Surrogate-model predictions

[ML-estimated r2SCAN+rVV10] Sr (0001)/Er (10-11) interface: work of separation = 1.38 J/m²
[ML-estimated r2SCAN+rVV10] CaAg (001)/LaOCl (001) interface (remark: this method failed a lab check: work of separation): work of separation = 0.45 J/m²
[ML-estimated r2SCAN+rVV10] SrHg (100)/cubic ZrO2 (110) interface (remark: this method failed a lab check: work of separation): work of separation = 1.21 J/m²
[ML-estimated r2SCAN+rVV10] BaF2 (110)/ScNiSb (110) interface: work of separation = 0.99 J/m²
[ML-estimated r2SCAN+rVV10] Fddd RuAl2(001) on Pm-3m SrTiO3(110): work of separation = 1.34 J/m²
[ML-estimated r2SCAN+rVV10] CaF2 (111)/CsS (010) interface: work of separation = 0.27 J/m²
[ML-estimated r2SCAN+rVV10] Ta (110)/InP (110) interface (remark: this method failed a lab check: work of separation): work of separation = 2.91 J/m²
[ML-estimated r2SCAN+rVV10] AlGaN2 (010) [wurtzite (10-10)]/CuCl (100) interface: work of separation = 0.92 J/m²